## BaMgZnAl₂ in Imm2, #44
ML-DFT (r2SCAN) results
estimated band gap: 0.00 eV

## Ga₃Ge₂As₂ (100) surface in P1, #1
ML-DFT (r2SCAN) results
E_surf: 0.72 J/m2